Crystal; Method; Unrelaxed work of separation W_sep [J m-2]
cobalt disilicide (110) contact to ML indium monoselenide; ML-r²SCAN+rVV10; 0.61
hafnium(0001) contact to ML α-In2Se3 (octahedral indium down); ML-r²SCAN+rVV10; 6.13
nickel disilicide (111) contact to ML bismuth oxybromide; ML-r²SCAN+rVV10; 0.27
palladium(111) contact to ML bismuth selenide; ML-r²SCAN+rVV10; 1.56